Task: estimate the ML-HSE06 result for the point defect F_O in Ni2O7Sc2 (Fd-3m) (remark: further charges may be stable).
Answer: (+/0) CTL above the VBM 1.30 eV

Task: estimate the ML-HSE06 result for the point defect Mn_Sc in scandium vanadate (Cmcm) (remark: further charges may be stable).
Answer: (+/0) CTL above the VBM 1.53 eV

Task: estimate the ML-r²SCAN+rVV10 with HSE06 band edges result for the point defect S_P in ordered Sr0.5Ca0.5P (P-62m) (remark: further charges may be stable).
Answer: (+/0) CTL above the VBM 0.14 eV

Task: estimate the ML-r²SCAN with HSE06 band edges result for the point defect Bi_i in Bi2HgO4 (C2/m) (remark: further charges may be stable).
Answer: (+/0) CTL above the VBM 2.38 eV

Q: What does ML-DD-RSH-CAM give for the point defect V_Se in scandium(III) selenide (C2/m) (remark: further charges may be stable)?
A: The (+/0) CTL above the VBM is 1.63 eV.

Task: estimate the ML-r²SCAN with HSE06 band edges result for Br on O's site in Bi2(SeO3)2(SeO4) (C2/c) (remark: further charges may be stable).
Answer: (+/0) CTL above the VBM 2.51 eV

Q: What does ML-r²SCAN with HSE06 band edges give for the point defect V_O in InO9ScY4 (P4mm) (remark: further charges may be stable)?
A: The (+/0) CTL above the VBM is 3.37 eV.

Q: What does ML-r²SCAN with HSE06 band edges give for the point defect Cl_S in LuP2RbS6 (P-1) (remark: further charges may be stable)?
A: The (+/0) CTL above the VBM is 1.89 eV.

Q: What does ML-HSE06 give for the point defect Co_Zn in ordered Cd0.5Zn0.5O (Pna2_1) (remark: further charges may be stable)?
A: The (+/0) CTL above the VBM is 0.94 eV.

Q: What does ML-r²SCAN with HSE06 band edges give for the point defect O_i in ordered Ga0.5Al1.5O3 (P2_1/m) (remark: further charges may be stable)?
A: The (+/0) CTL above the VBM is 1.29 eV.

Task: estimate the ML-HSE06 result for the point defect F_O in BaO3Zn2 (Immm) (remark: further charges may be stable).
Answer: (+/0) CTL above the VBM 3.15 eV

Task: estimate the ML-HSE06 result for S on Hg's site in Cs6MgSc2Hg4S11 (P-1) (remark: further charges may be stable).
Answer: (+/0) CTL above the VBM 0.71 eV

Q: What does ML-r²SCAN with HSE06 band edges give for the point defect F_O in Nb3O6Ti (R-3) (remark: further charges may be stable)?
A: The (+/0) CTL above the VBM is 1.11 eV.

Q: What does ML-HSE06 give for N on O's site in Sr2ZrO4 (P42/ncm) (remark: further charges may be stable)?
A: The (+/0) CTL above the VBM is 1.82 eV.

Q: What does ML-HSE06 give for F on O's site in Ba16HfSn7O32 (C2/m) (remark: further charges may be stable)?
A: The (+/0) CTL above the VBM is 4.21 eV.

Task: estimate the ML-DD-RSH-CAM result for the point defect F_S in silicon disulfide (Fdd2) (remark: further charges may be stable).
Answer: (+/0) CTL above the VBM 2.57 eV